Read every value below as a machine-learned estimate of what the stated method would give, not as a calculation or measurement. Some random noise has been added.

Within surrogate HSE06, the neutral complex binding energy for an interstitial Li atom and Zn at a site normally held by In on neighbouring sites in zinc-blende InP comes to 1.6 eV.
Going by surrogate r2SCAN, the film-substrate work of separation (including relaxation, with the impurity remaining on the surface where it is more stable) for Fe(110)/B-ended aluminium diboride-type TiB2(0001) with 1.4e15 atoms/cm² of H between film and substrate (remark: not checked against measurements) should be 3.4 J/m².
The entry for vanadium at a site normally held by Si directly beside an extra Nb atom between lattice sites in SiGe (F-43m) records the surrogate HSE06 defect-pair binding energy (all species neutral, positive for attraction) as 1.8 eV.
Surrogate HSE06 cluster binding energy (isolated neutral vacancy and dopants minus the neutral cluster) for a monovacancy with three Sb substituted in its first shell in germanium: about 4.20 eV.
What does surrogate HSE06 give for the interstitial binding energy (relative to the existing neutral cluster and a distant neutral interstitial, positive if bound) of interstitial F attached to a complex of one vacancy and one Te on adjoining lattice sites in Ge (Fd-3m)? 1.9 eV.
